Surrogate-model predictions

tungsten disilicide (001)/VNi3(001) interface
functional: surrogate r²SCAN+rVV10
ideal work of separation (W_sep): 4.66 J/m^2

cobalt monosilicide (111)/scandium chloride (0001) interface
functional: surrogate r²SCAN+rVV10
remark: this method failed a lab check: work of separation
ideal work of separation (W_sep): 0.89 J/m^2

hafnium monosilicide (110)/nickel(100) interface
functional: surrogate r²SCAN+rVV10
ideal work of separation (W_sep): 3.98 J/m^2

Mo(110) on VC(001) (rock salt structure)
functional: surrogate r²SCAN+rVV10
remark: this method has passed no lab check, and failed one on pairs that react
separation work: 4.14 J/m^2